Machine-learning estimates, not calculations

| crystal | functional | remark | interfacial work of separation [J/m²] |
|---|---|---|---|
| NaCl-type HgPo(110)/tetragonal CuAl$_2$(110) junction | estimated r²SCAN+rVV10 | - | 1.4 |
| Fm-3m Al(110) on R-3m RbHoS2(0001) | estimated r²SCAN+rVV10 | this method failed a lab check: work of separation | 0.2 |
| cubic ZnSe(100)/cubic SrTiO$_3$(110) junction | estimated r²SCAN+rVV10 | - | 0.7 |
| orthorhombic PtGe$_2$(110)/tetragonal AgGaS$_2$(101) junction | estimated r²SCAN+rVV10 | this method failed a lab check: work of separation | 0.9 |
| R-3 ZnPdF6(0001) on P3221 SiO2(10-10) | estimated r²SCAN+rVV10 | - | 1.4 |
| NiAs-type RhTe(10$\bar{1}$0)/tetragonal LaCuOSe(100) junction | estimated r²SCAN+rVV10 | this method failed a lab check: work of separation | 0.6 |
| cubic Ir(110)/cubic CaO(100) junction | estimated r²SCAN+rVV10 | this method failed a lab check: work of separation | 1.2 |
| oP$_{10}$-CrB$_4$(100)/monoclinic Sr$_2$B$_2$O$_5$(100) junction | estimated r²SCAN+rVV10 | this method failed a lab check: work of separation | 1.7 |
| TiSi$_2$(010) [Fddd]/orthorhombic Cu$_2$GeTe$_3$(101) junction | estimated r²SCAN+rVV10 | - | 1.4 |
| B1 ThSe(100)/tetragonal Mo$_3$B$_2$(201) junction | estimated r²SCAN+rVV10 | - | 2.4 |
| orthorhombic HfSi(210)/cubic SrTe(100) junction | estimated r²SCAN+rVV10 | this method failed a lab check: work of separation | 0.7 |
| cubic LaSb(100)/tetragonal PbClF(001) junction | estimated r²SCAN+rVV10 | this method failed a lab check: work of separation | 0.3 |
| P63/mmc V2AlC(0001) on I-42d CuPN2(100) | estimated r²SCAN+rVV10 | this method failed a lab check: work of separation | 3.8 |
| β-DyH$_2$(111)/tetragonal TiSb$_2$(112) junction | estimated r²SCAN+rVV10 | - | 1.7 |
| hexagonal TaB$_2$(10$\bar{1}$2)/tetragonal Nb$_5$Se$_4$(110) junction | estimated r²SCAN+rVV10 | - | 2.1 |
| tetragonal InBi(001)/B2 PrHg(100) junction | estimated r²SCAN+rVV10 | - | 1.7 |
| Fm-3m InTe(110) on P2/c Lu2WO6(001) | estimated r²SCAN+rVV10 | this method failed a lab check: work of separation | 0.8 |
| Sr(001)/Y-terminated aluminium diboride-type YB$_2$(0001) | estimated r²SCAN+rVV10 | this method has passed no lab check, and failed one on pairs that react | 1 |
| body-centered cubic Ra(110)/cubic MgAu(100) junction | estimated r²SCAN+rVV10 | - | 1.7 |
| Pnma Sr2Sn(100) on Pnma LaFeO3(110) | estimated r²SCAN+rVV10 | - | 2 |
| tetragonal MoSi$_2$(110)/trigonal La$_2$O$_3$(01$\bar{1}$1) junction | estimated r²SCAN+rVV10 | this method failed a lab check: work of separation | 1.3 |
| hexagonal Pm(0001)/orthorhombic SrGa$_2$Te$_4$(010) junction | estimated r²SCAN+rVV10 | this method failed a lab check: work of separation | 1.5 |
| tetragonal Ag$_2$BaGeS$_4$(110)/rhombohedral AlF$_3$(0001) junction | estimated r²SCAN+rVV10 | - | 0.8 |
| tetragonal ZnP$_2$(001)/polar orthorhombic ZrO$_2$(100) junction | estimated r²SCAN+rVV10 | - | 0.9 |